ML estimates (not calculations)

MgCoFeCS6 [R3] by ML-HSE06 => predicted energy gap 1.34 eV
Cd$_{2}$AuIrSe$_{4}$ [No. 8] by ML-HSE06 with spin-orbit coupling where it matters, over all directions => electron band mass 0.33 m₀